Task: estimate the ML-r2SCAN+rVV10 result for the VTcTe(331) surface (F-43m).
Answer: VBM depth below vacuum 4.14 eV

Task: estimate the ML-r2SCAN meta-GGA result for the MgMoSe4(001) surface (P-1).
Answer: VBM depth below vacuum 5.87 eV

Task: estimate the ML-r2SCAN meta-GGA result for the (011) surface of MgSO3 (P-1).
Answer: VBM depth below vacuum 6.84 eV

Q: What does ML-r2SCAN meta-GGA give for the Ca7SnMo8O32(121) surface (I-4)?
A: The VBM depth below vacuum is 6.27 eV.

Q: What does ML-r2SCAN meta-GGA give for the MgCdO2(211) surface (Pmn21)?
A: The VBM depth below vacuum is 5.57 eV.

Task: estimate the ML-r2SCAN meta-GGA result for the Mg2Si2Sb3As(30-1) surface (C2).
Answer: VBM depth below vacuum 5.08 eV

Task: estimate the ML-r2SCAN meta-GGA result for the Cs3RbIn4Hg4Se12(112) surface (P4/mmm).
Answer: VBM depth below vacuum 5.10 eV

Q: What does ML-r2SCAN meta-GGA give for the (10-11) surface of NaLuS2 (R-3m)?
A: The VBM depth below vacuum is 5.25 eV.

Task: estimate the ML-r2SCAN+rVV10 result for the ZnAlAsSe(11-20) surface (R3m).
Answer: VBM depth below vacuum 5.75 eV

Task: estimate the ML-r2SCAN+rVV10 result for the Ag3AsSe4(010) surface (Pmn21).
Answer: VBM depth below vacuum 5.39 eV

Q: What does ML-r2SCAN meta-GGA give for the dipotassium dimolybdate(20-1) surface (C2/m)?
A: The VBM depth below vacuum is 7.20 eV.

Task: estimate the ML-r2SCAN meta-GGA result for the (0001) surface of NaTi3AlO8 (R-3m).
Answer: VBM depth below vacuum 6.06 eV